According to ML-HSE06 with spin–orbit coupling, the junction between AlP$_{0.75}$As$_{0.25}$ and In$_{0.3125}$Al$_{0.5}$Ga$_{0.1875}$P, coherently strained to (001)-oriented GaAs (remark: this method failed a lab check) has a ΔE$_c$ (In$_{0.3125}$Al$_{0.5}$Ga$_{0.1875}$P relative to AlAs$_{0.25}$P$_{0.75}$) of 0.3 eV.
At the ML-HSE06 with spin–orbit coupling level, the junction between MgS and Al$_{0.25}$Ga$_{0.75}$As$_{0.0625}$Sb$_{0.9375}$, coherently strained to (001)-oriented InP (remark: this method failed a lab check) shows a ΔE$_c$ (Al$_{0.25}$Ga$_{0.75}$As$_{0.0625}$Sb$_{0.9375}$ relative to MgS) of -0.2 eV.
According to ML-HSE06 with spin–orbit coupling, the junction between GaAs and In$_{0.1875}$Al$_{0.5625}$Ga$_{0.25}$As, coherently strained to (001)-oriented GaAs (remark: this method failed a lab check) has a ΔE$_c$ (In$_{0.1875}$Al$_{0.5625}$Ga$_{0.25}$As relative to GaAs) of 0.3 eV.
According to ML-HSE06 with spin–orbit coupling, the junction between Ge and Ge$_{0.9375}$Si$_{0.0625}$, coherently strained to (001)-oriented Ge$_{0.9}$Sn$_{0.1}$ (remark: this method failed a lab check) has a ΔE$_c$ (Si$_{0.0625}$Ge$_{0.9375}$ relative to Ge) of 0.0 eV.
According to ML-HSE06 with spin–orbit coupling, Zn0.375Cd0.625Se/Al0.0625Ga0.9375As0.625P0.375 on GaAs(001) (remark: this method failed a lab check) has a ΔE$_c$ (Al$_{0.0625}$Ga$_{0.9375}$As$_{0.625}$P$_{0.375}$ relative to Zn$_{0.375}$Cd$_{0.625}$Se) of 0.6 eV.
At the ML-HSE06 with spin–orbit coupling level, In0.75Ga0.25As/AlAs0.4375Sb0.5625 on InP(001) (remark: this method failed a lab check) shows a ΔE$_c$ (AlAs$_{0.4375}$Sb$_{0.5625}$ relative to In$_{0.75}$Ga$_{0.25}$As) of 1.0 eV.
According to ML-HSE06 with spin–orbit coupling, the junction between GaP$_{0.875}$As$_{0.125}$ and Zn$_{0.75}$Mg$_{0.25}$S$_{0.25}$Se$_{0.75}$, coherently strained to (001)-oriented GaP$_{0.375}$Sb$_{0.625}$ (remark: this method failed a lab check) has a ΔE$_c$ (Zn$_{0.75}$Mg$_{0.25}$S$_{0.25}$Se$_{0.75}$ relative to GaAs$_{0.125}$P$_{0.875}$) of 0.3 eV.
According to ML-HSE06 with spin–orbit coupling, the junction between GaSb$_{0.5625}$As$_{0.4375}$ and AlSb$_{0.8125}$As$_{0.1875}$, coherently strained to (001)-oriented InAs (remark: this method failed a lab check) has a ΔE$_c$ (AlAs$_{0.1875}$Sb$_{0.8125}$ relative to GaAs$_{0.4375}$Sb$_{0.5625}$) of 0.7 eV.
At the ML-HSE06 with spin–orbit coupling level, the junction between Ni and In$_{0.4375}$Al$_{0.5625}$As$_{0.3125}$P$_{0.1875}$Sb$_{0.5}$, coherently strained to (001)-oriented InP (remark: this method failed a lab check) shows a ΔE$_c$ (In$_{0.4375}$Al$_{0.5625}$As$_{0.3125}$P$_{0.1875}$Sb$_{0.5}$ relative to Ni) of 0.4 eV.
According to ML-HSE06 with spin–orbit coupling, InAs0.4375P0.5625/In0.5Al0.5P on InP(001) (remark: this method failed a lab check) has a ΔE$_c$ (In$_{0.5}$Al$_{0.5}$P relative to InAs$_{0.4375}$P$_{0.5625}$) of 0.5 eV.
According to ML-HSE06 with spin–orbit coupling, the junction between Ge$_{0.34375}$Si$_{0.65625}$ and Ge$_{0.25}$Si$_{0.75}$, coherently strained to (110)-oriented Si (remark: this method failed a lab check) has a ΔE$_c$ (Si$_{0.75}$Ge$_{0.25}$ relative to Si$_{0.65625}$Ge$_{0.34375}$) of 0.0 eV.
At the ML-HSE06 with spin–orbit coupling level, the junction between Al$_{0.6875}$In$_{0.3125}$Sb and MgTe$_{0.0625}$Se$_{0.9375}$, coherently strained to (001)-oriented InP (remark: this method failed a lab check) shows a ΔE$_c$ (MgSe$_{0.9375}$Te$_{0.0625}$ relative to In$_{0.3125}$Al$_{0.6875}$Sb) of 0.0 eV.
According to ML-HSE06 with spin–orbit coupling, In0.1875Ga0.8125Sb/InAs0.4375P0.5625 on InP(001) (remark: this method failed a lab check) has a ΔE$_c$ (InAs$_{0.4375}$P$_{0.5625}$ relative to In$_{0.1875}$Ga$_{0.8125}$Sb) of -0.6 eV.
At the ML-HSE06 with spin–orbit coupling level, the junction between GaN and In$_{0.25}$Al$_{0.75}$As$_{0.5}$P$_{0.5}$, coherently strained to (001)-oriented InP (remark: this method failed a lab check) shows a ΔE$_c$ (In$_{0.25}$Al$_{0.75}$As$_{0.5}$P$_{0.5}$ relative to GaN) of 0.2 eV.
At the ML-HSE06 with spin–orbit coupling level, the junction between Sn$_{0.125}$Si$_{0.875}$ and ZnS$_{0.5}$Se$_{0.125}$Te$_{0.375}$, coherently strained to (001)-oriented Si$_{0.375}$Ge$_{0.625}$ (remark: this method failed a lab check) shows a ΔE$_c$ (ZnS$_{0.5}$Se$_{0.125}$Te$_{0.375}$ relative to Si$_{0.875}$Sn$_{0.125}$) of 0.5 eV.
According to ML-HSE06 with spin–orbit coupling, the junction between Al$_{0.4375}$In$_{0.5625}$As and In$_{0.25}$Ga$_{0.75}$As$_{0.3125}$P$_{0.6875}$, coherently strained to (001)-oriented In$_{0.375}$Ga$_{0.625}$As (remark: this method failed a lab check) has a ΔE$_c$ (In$_{0.25}$Ga$_{0.75}$As$_{0.3125}$P$_{0.6875}$ relative to In$_{0.5625}$Al$_{0.4375}$As) of 0.0 eV.
According to ML-HSE06 with spin–orbit coupling, the junction between InAs and Zn$_{0.375}$Cd$_{0.25}$Mg$_{0.375}$Se$_{0.875}$Te$_{0.125}$, coherently strained to (001)-oriented GaSb (remark: this method failed a lab check) has a ΔE$_c$ (Zn$_{0.375}$Cd$_{0.25}$Mg$_{0.375}$Se$_{0.875}$Te$_{0.125}$ relative to InAs) of 0.9 eV.
At the ML-HSE06 with spin–orbit coupling level, In0.6875Ga0.3125As0.625Sb0.375/In0.6875Al0.25Ga0.0625P0.375Sb0.625 on GaSb(001) (remark: this method failed a lab check) shows a ΔE$_c$ (In$_{0.6875}$Al$_{0.25}$Ga$_{0.0625}$P$_{0.375}$Sb$_{0.625}$ relative to In$_{0.6875}$Ga$_{0.3125}$As$_{0.625}$Sb$_{0.375}$) of 0.6 eV.
According to ML-HSE06 with spin–orbit coupling, CdSe/AlSb on InP(001) (remark: this method failed a lab check) has a ΔE$_c$ (AlSb relative to CdSe) of 1.1 eV.
According to ML-HSE06 with spin–orbit coupling, the junction between Ga$_{0.4375}$Al$_{0.5625}$Sb and Hg$_{0.1875}$Zn$_{0.125}$Cd$_{0.25}$Mg$_{0.4375}$S$_{0.75}$Se$_{0.25}$, coherently strained to (001)-oriented InP (remark: this method failed a lab check) has a ΔE$_c$ (Hg$_{0.1875}$Zn$_{0.125}$Cd$_{0.25}$Mg$_{0.4375}$S$_{0.75}$Se$_{0.25}$ relative to Al$_{0.5625}$Ga$_{0.4375}$Sb) of -0.7 eV.
According to ML-HSE06 with spin–orbit coupling, the junction between Zn$_{0.9375}$Mg$_{0.0625}$O and Ga$_{0.9375}$Al$_{0.0625}$N, coherently strained to (0001)-oriented GaN (remark: this method failed a lab check) has a ΔE$_c$ (Al$_{0.0625}$Ga$_{0.9375}$N relative to Mg$_{0.0625}$Zn$_{0.9375}$O) of 0.3 eV.
At the ML-HSE06 with spin–orbit coupling level, the junction between Ge$_{0.375}$Si$_{0.625}$ and AlP, coherently strained to (001)-oriented GaAs (remark: this method failed a lab check) shows a ΔE$_c$ (AlP relative to Si$_{0.625}$Ge$_{0.375}$) of -0.1 eV.
At the ML-HSE06 with spin–orbit coupling level, the junction between Si and AlP$_{0.4375}$As$_{0.5625}$, coherently strained to (001)-oriented Si$_{0.3125}$Ge$_{0.6875}$ (remark: this method failed a lab check) shows a ΔE$_c$ (AlAs$_{0.5625}$P$_{0.4375}$ relative to Si) of 0.4 eV.
According to ML-HSE06 with spin–orbit coupling, the junction between Hg$_{0.3125}$Mg$_{0.6875}$S$_{0.3125}$Se$_{0.6875}$ and In$_{0.375}$Al$_{0.5}$Ga$_{0.125}$As, coherently strained to (001)-oriented GaSb (remark: this method failed a lab check) has a ΔE$_c$ (In$_{0.375}$Al$_{0.5}$Ga$_{0.125}$As relative to Hg$_{0.3125}$Mg$_{0.6875}$S$_{0.3125}$Se$_{0.6875}$) of 0.1 eV.
According to ML-HSE06 with spin–orbit coupling, the junction between In$_{0.25}$Ga$_{0.75}$As$_{0.3125}$Sb$_{0.6875}$ and GaSb$_{0.8125}$As$_{0.1875}$, coherently strained to (001)-oriented GaSb (remark: this method failed a lab check) has a ΔE$_c$ (GaAs$_{0.1875}$Sb$_{0.8125}$ relative to In$_{0.25}$Ga$_{0.75}$As$_{0.3125}$Sb$_{0.6875}$) of 0.2 eV.
At the ML-HSE06 with spin–orbit coupling level, the junction between Sn and InP, coherently strained to (001)-oriented InP (remark: this method failed a lab check) shows a ΔE$_c$ (InP relative to Sn) of -0.3 eV.
According to ML-HSE06 with spin–orbit coupling, the junction between In$_{0.4375}$Al$_{0.5625}$As$_{0.875}$P$_{0.125}$ and Ga$_{0.3125}$In$_{0.6875}$P, coherently strained to (001)-oriented GaAs (remark: this method failed a lab check) has a ΔE$_c$ (In$_{0.6875}$Ga$_{0.3125}$P relative to In$_{0.4375}$Al$_{0.5625}$As$_{0.875}$P$_{0.125}$) of -0.3 eV.
According to ML-HSE06 with spin–orbit coupling, the junction between In$_{0.25}$Al$_{0.6875}$Ga$_{0.0625}$N and In$_{0.125}$Al$_{0.8125}$Ga$_{0.0625}$N, coherently strained to (10$\bar{1}$0)-oriented Al$_{0.1875}$Ga$_{0.8125}$N (remark: this method failed a lab check) has a ΔE$_c$ (In$_{0.125}$Al$_{0.8125}$Ga$_{0.0625}$N relative to In$_{0.25}$Al$_{0.6875}$Ga$_{0.0625}$N) of 0.5 eV.
According to ML-HSE06 with spin–orbit coupling, the junction between AlSb$_{0.625}$As$_{0.375}$ and GaAs, coherently strained to (001)-oriented In$_{0.9375}$Al$_{0.0625}$As (remark: this method failed a lab check) has a ΔE$_c$ (GaAs relative to AlAs$_{0.375}$Sb$_{0.625}$) of -0.9 eV.
According to ML-HSE06 with spin–orbit coupling, the junction between In$_{0.1875}$Ga$_{0.8125}$As$_{0.75}$P$_{0.25}$ and GaP$_{0.0625}$As$_{0.9375}$, coherently strained to (001)-oriented GaAs (remark: this method failed a lab check) has a ΔE$_c$ (GaAs$_{0.9375}$P$_{0.0625}$ relative to In$_{0.1875}$Ga$_{0.8125}$As$_{0.75}$P$_{0.25}$) of 0.1 eV.
According to ML-HSE06 with spin–orbit coupling, the junction between In$_{0.3125}$Al$_{0.6875}$As$_{0.25}$P$_{0.75}$ and Ga$_{0.4375}$Al$_{0.5625}$As, coherently strained to (001)-oriented GaAs (remark: this method failed a lab check) has a ΔE$_c$ (Al$_{0.5625}$Ga$_{0.4375}$As relative to In$_{0.3125}$Al$_{0.6875}$As$_{0.25}$P$_{0.75}$) of 0.3 eV.
At the ML-HSE06 with spin–orbit coupling level, the junction between In$_{0.25}$Ga$_{0.75}$As$_{0.4375}$P$_{0.5625}$ and InSb$_{0.1875}$As$_{0.8125}$, coherently strained to (110)-oriented InAs (remark: this method failed a lab check) shows a ΔE$_c$ (InAs$_{0.8125}$Sb$_{0.1875}$ relative to In$_{0.25}$Ga$_{0.75}$As$_{0.4375}$P$_{0.5625}$) of 0.0 eV.